Approximate values: calculated results with some random noise added.

For reference, the approximate hybrid DFT (HSE06) transition level above valence band (0/-1) for a boron vacancy (V_B) in cubic BN is 2.5 eV.
System: the hydrogen–boron complex (Hᵢ–B_Ge) in zinc-blende Si₀.₅Ge₀.₅ (ordered alloy structure); functional: approximate hybrid DFT (HSE06); metastable transition level above valence band (-1/-2): 0.89 eV.
Density functional theory with approximate r²SCAN+rVV10 puts the unrelaxed work of separation for the Mo(110)/ML Bi₂Se₃ junction (remark: the sheet didn't stay whole) at 4.46 J/m².
For the carbon–carbon complex (C_O–C_O) in sapphire (Al₂O₃) (remark: a level of C_O–C_O may be missing), the transition level above valence band (+2/+1) at the approximate DFT (r2SCAN) level of theory is about 2.28 eV.
Q: What is the approximate DFT (r2SCAN) upper bound on the migration barrier (in all three dimensions) for Hf migration by the vacancy mechanism in GeO2 (P42/mnm, rutile, on Ge's site, paired with a vacancy of Ge, charge -4)? A: 3.55 eV.
We consider the fluorine interstitial at the interface between Al₀.₂₅Ga₀.₇₅As and the GaAs(001) substrate (1.56×10¹⁴/cm²), for which the approximate DFT (r2SCAN) segregation energy (from the interior of Al0.25Ga0.75As) is about -0.01 eV.
Our approximate DFT (r2SCAN) estimate of the segregation energy (from the interior of Ge) for the F interstitial at the interface between Ge and the Si(001) substrate (1.69×10¹⁴/cm²) is -0.05 eV.
Note that the approximate hybrid DFT (HSE06) binding energy (positive if they attract) (between neutral defects) for the manganese–lithium complex (Mn_Ga–Li_Ga) in α-GaN is about 1.8 eV.
Q: What is the approximate DFT (r2SCAN) transition level above valence band (-1/-3) for the indium–barium complex (In_Hf–Ba_Hf) in monoclinic HfO₂ (P2₁/c) (remark: the host may rearrange around Ba_Hf–In_Hf(-1))? A: about 0.77 eV.
With approximate hybrid DFT (HSE06), the metastable transition level above valence band (+6/+5) for the nitrogen–nitrogen complex (N_O–N_O) in anatase (TiO₂) (remark: N_O–N_O(+6) may not be converged; a level of N_O–N_O may be missing) is about 2.34 eV.
Next is diffusion of interstitial carbon in Y₂O₃ (Ia3̄, bixbyite, charge state +4), where approximate hybrid DFT (HSE06) puts the migration barrier (in all three dimensions) at about 2.02 eV.
Property: transition level above valence band (0/-1); system: the zinc–lithium complex (Zn_Ga–Li_Zn) in ZnGaInO₄ (P2/m, ordered alloy structure); approximate PBE0 value: about 1.08 eV.
In this work, the shift of the electron barrier for the Ga-on-Si defect in atomic layer 2 (site 1, next to 4 Si atoms) of the Si/amorphous Ti₀.₅₀Si₀.₅₀ junction, sample 23 at the approximate r²SCAN (VASP, relaxed) level is 0.3 eV.
Approximate hybrid DFT (HSE06) predicts the shift of the band offsets (GaAs less Ge) for substitutional Si on the Ge site at the GaAs/Ge(110) interface (1.46×10¹⁴/cm²) to be 0.0 eV.
For reference, the approximate DFT (r2SCAN) segregation energy (from the interior of AlN) for interfacial Cd occupying Al or Ga lattice sites in the AlN/GaN(0001) heterostructure (2.85×10¹⁴/cm²) is -0.18 eV.
At the approximate r²SCAN+rVV10 with HSE06 band edges level, the valence offset (film less substrate) for the rhombohedral MgCN₂(011̄2)/rhombohedral RbHoSe₂(101̄1) interface (remark: 4f levels left out) is -0.25 eV.
